Properties predicted by machine learning for materials that may not exist.

Calculations on ScIn3 on top of InGaP2 (001) with ML-r²SCAN yield an interfacial energy γ of 0.16 J m-2.

Calculations on ScPd on top of AlGaN2 (0001) with ML-r²SCAN yield an interfacial energy γ of 0.24 J m-2.

With ML-r²SCAN, we obtain for Li on top of AlP (110) an interfacial energy γ of -1.90 J m-2.

With ML-r²SCAN, we obtain for IrGa on top of BeTe (110) an interfacial energy γ of 0.85 J m-2.

With ML-r²SCAN, we obtain for Hf2Au on H-terminated diamond(001) an interfacial energy γ of 1.78 J m-2.

Calculations on Nb5Te4 on top of Si (001), with segregated Sb with ML-r²SCAN yield an interfacial energy γ of 0.80 J m-2.

With ML-r²SCAN, we obtain for MgIr2 on diamond(001) an interfacial energy γ of 4.10 J m-2.

With ML-r²SCAN, we obtain for SrSi on top of O-terminated diamond (110) an interfacial energy γ of -2.10 J m-2.